# Surrogate-model predictions for materials that may not exist (not simulated directly)

Sr6Lu2Al4O15 [C2] / ML-r2SCANh / predicted band gap E$_g$ 5.46 eV